Crystal, Functional, Unrelaxed separation energy per unit area [J/m²]
1L MoS2 in contact with Cu(110), ML-r2SCAN+rVV10, 1.13
monolayer SnSe on Sn(101), ML-r2SCAN+rVV10, 0.54
1L α-In2Se3 (octahedral In down) in contact with Ru(10-11), ML-r2SCAN+rVV10, 3.69
monolayer WSSe (Se side down) on PtTe2, ML-r2SCAN+rVV10, 0.28
monolayer MoSSe (S side down) on MoSi2(110), ML-r2SCAN+rVV10, 1.01
1L GaS in contact with ZrN(100), ML-r2SCAN+rVV10, 1.45
monolayer PbI2 on Ir(111), ML-r2SCAN+rVV10, 0.45
monolayer HfS2 on As(01-12), ML-r2SCAN+rVV10, 0.34